According to ML-DFT-r2SCAN, a (101)-oriented surface of tetragonal Zn3MnVN4 (zinc manganese vanadium nitride) (space group P-421m) has a work function of 3.94 eV. According to ML-r2SCAN+rVV10, the Cu(100)/1L BiOBr contact has a unrelaxed work of separation of 0.50 J/m². At the ML-r2SCAN+rVV10 with HSE06 band edges level, monolayer ZrNCl on CuZn(110) (remark: this method failed a lab check) shows an electron barrier of 0.26 eV. At the ML-r2SCAN with HSE06 band edges level, a V_In center in monoclinic Ag2In2S3Se (space group C2) (in the growth that favours it most) (remark: further charges may be stable) shows a formation energy with Fermi level in mid gap of 2.51 eV.